Estimated by a model fitted to DFT

tetragonal ZrH2(112) deposited on tetragonal HfO2(001) by estimated r2SCAN+rVV10 (remark: this method failed a lab check: work of separation) -> interfacial work of separation 1.66 J/m2